Output of a DFT surrogate for materials that may not exist.

* HgxMg1−xS (x = 0.25)/AlP, pseudomorphic on Zn0.3125Cd0.6875S(001): ML-HSE06 + SOC (remark: this method failed a lab check) hole barrier from Hg0.25Mg0.75S into AlP -1.06 eV
* Al6CoPd24Rh2 (space group C2/m): ML-r2SCAN ΔE_f -0.43 eV/atom